{"formula": "bilayer of YCl3", "xc": "ML-r2SCAN+rVV10", "remark": "this method failed a lab check", "work of separation W_sep [J/m^2]": 0.149}
{"formula": "bilayer of TaCoTe4", "xc": "ML-r2SCAN+rVV10", "remark": "this method failed a lab check", "work of separation W_sep [J/m^2]": 0.357}
{"formula": "bilayer of CrAgP2S6", "xc": "ML-r2SCAN+rVV10", "remark": "this method failed a lab check", "work of separation W_sep [J/m^2]": 0.252}
{"formula": "bilayer of InGeTe3", "xc": "ML-r2SCAN+rVV10", "remark": "this method failed a lab check", "work of separation W_sep [J/m^2]": 0.264}